Learned estimates of DFT results for possibly hypothetical materials:

When the phosphorus–tellurium anti-site defect pair in P₂Te₃ (space group P-1, #2) (charge: 0) is calculated with ML-r²SCAN+rVV10, the energy to exchange two nearby atoms is 0.95 eV. We ran ML-r²SCAN+rVV10 on GaSb(111)A on AlInAs₂(100) [zincblende (110)] (remark: this method failed a lab check) and found that its work of separation is 1.02 J/m².